Estimated by a model fitted to DFT

crystal  method  work of separation [J/m²]
Ti5Se4(110)/LaMg(110)  estimated r²SCAN+rVV10  1.59